Approximate values from a learned model for materials that may not exist (not first-principles results).

formula  symmetry  method  R at λ = 550 nm [%]
ordered Sr₃Si₀.₂₅Ge₁.₇₅Au₉  Immm  ML-DFT-r2SCAN  55.5